Output of a DFT surrogate for possibly hypothetical materials:

* cubic NdCd(100) on a cubic PdGa(100) substrate: ML-r2SCAN+rVV10 (remark: this method failed a lab check) work of separation per unit area 2.69 J/m²
* orthorhombic Ti3B4(001) on a tetragonal FeNi(001) substrate: ML-r2SCAN+rVV10 (remark: this method failed a lab check) work of separation per unit area 3.90 J/m²